Neural-network predictions for possibly hypothetical materials.

[ML-r²SCAN+rVV10] GeSe(001)/Bi2Se3O10(110) interface, fit 2 (remark: this method failed a lab check): interface separation energy = 0.2 J/m²
[ML-r²SCAN+rVV10] bcc W(110)/TiC(100) interface (remark: this method failed a lab check): interface separation energy = 4.4 J/m²
[ML-r²SCAN+rVV10] CaF2(111)/Ba2NF(01-12) interface, fit 2 (remark: this method failed a lab check): interface separation energy = 0.3 J/m²
[ML-r²SCAN+rVV10] Pt(100)/SrS2(001) (I4/mmm) interface (remark: this method failed a lab check): interface separation energy = 2.8 J/m²
[ML-r²SCAN+rVV10] hexagonal Co(0001)/Hf2Si(001) interface (remark: this method failed a lab check): interface separation energy = 4.7 J/m²
[ML-r²SCAN+rVV10] MgI2(0001)/InBr(010) interface (remark: this method failed a lab check): interface separation energy = 0.2 J/m²
[ML-r²SCAN+rVV10] I-42d ZnSiAs2(110) on Fd-3m ZnGa2O4(110) (remark: this method failed a lab check): interface separation energy = 1.4 J/m²
[ML-r²SCAN+rVV10] hexagonal La(0001)/PoO2(110) interface (remark: this method failed a lab check): interface separation energy = 4.8 J/m²
[ML-r²SCAN+rVV10] PtSb(10-10)/Ta3B2(100) interface (remark: this method failed a lab check): interface separation energy = 3.3 J/m²
[ML-r²SCAN+rVV10] NdS(100)/trigonal SiO2(10-10) interface (remark: this method failed a lab check): interface separation energy = 2.2 J/m²
[ML-r²SCAN+rVV10] ScSi(010)/Sr3V2O8(0001) interface (remark: this method failed a lab check): interface separation energy = 1.1 J/m²
[ML-r²SCAN+rVV10] Cu6Sn5(100)/ScB2(11-20) interface, fit 3 (remark: this method failed a lab check): interface separation energy = 2.6 J/m²
[ML-r²SCAN+rVV10] RbDyO2(10-14)/cubic GaN(110) interface (remark: this method failed a lab check): interface separation energy = 1.2 J/m²
[ML-r²SCAN+rVV10] Pm-3m YPt3(111) on R-3m Bi2Te2Se(0001) (remark: this method failed a lab check): interface separation energy = 1.3 J/m²
[ML-r²SCAN+rVV10] TlAgTe(100)/Ta2AlC(0001) interface (remark: this method failed a lab check): interface separation energy = 2.3 J/m²
[ML-r²SCAN+rVV10] HoS(100)/HfGeTe4(010) interface (remark: this method failed a lab check): interface separation energy = 0.9 J/m²
[ML-r²SCAN+rVV10] SnO2(100)/Cu2CdSiTe4(110) interface (remark: this method failed a lab check): interface separation energy = 0.7 J/m²
[ML-r²SCAN+rVV10] Fm-3m Li2Se(111) on P63/mmc InSe(0001) (remark: this method failed a lab check): interface separation energy = 0.3 J/m²
[ML-r²SCAN+rVV10] AlF3(10-11)/RbSmO2(10-11) interface, fit 2 (remark: this method failed a lab check): interface separation energy = 1.1 J/m²
[ML-r²SCAN+rVV10] TiTe2(0001)/CoGe2(201) interface (remark: this method failed a lab check): interface separation energy = 0.7 J/m²
[ML-r²SCAN+rVV10] Al(111)/Sr3GaN3(0001) interface (remark: this method failed a lab check): interface separation energy = 1.5 J/m²
[ML-r²SCAN+rVV10] Tm2O2S(01-11)/ZnF2(100) interface (remark: this method failed a lab check): interface separation energy = 1.1 J/m²
[ML-r²SCAN+rVV10] Rb2O(100)/LiF(100) interface, fit 2 (remark: this method failed a lab check): interface separation energy = 0.1 J/m²
[ML-r²SCAN+rVV10] Co2AlSi2(0001)/Se(10-10) interface (remark: this method failed a lab check): interface separation energy = 1.3 J/m²
[ML-r²SCAN+rVV10] ZrSe3(001)/Ga7Te10(01-12) interface (remark: this method failed a lab check): interface separation energy = 0.2 J/m²
[ML-r²SCAN+rVV10] I4/mmm TiH2(101) on Pm-3m TaIr3(111) (remark: this method failed a lab check): interface separation energy = 3.8 J/m²
[ML-r²SCAN+rVV10] R-3 ZnGeO3(0001) on Fm-3m Pb(100), fit 2 (remark: this method failed a lab check): interface separation energy = 0.8 J/m²
[ML-r²SCAN+rVV10] SiGe(110)/Nd2O3(0001) interface, fit 2 (remark: this method failed a lab check): interface separation energy = 1.4 J/m²
[ML-r²SCAN+rVV10] BAs(100)/NbSi2(0001) interface, fit 2 (remark: this method failed a lab check): interface separation energy = 2.8 J/m²
[ML-r²SCAN+rVV10] BaCl2(001)/CuGaSe2(101) interface, fit 2 (remark: this method failed a lab check): interface separation energy = 0.4 J/m²
[ML-r²SCAN+rVV10] Fm-3m Ar(100) on P63/mmc BN(0001) (remark: this method failed a lab check): interface separation energy = 0.2 J/m²
[ML-r²SCAN+rVV10] TiRu(110)/GaSe(0001) (P63/mmc) interface (remark: this method failed a lab check): interface separation energy = 1.1 J/m²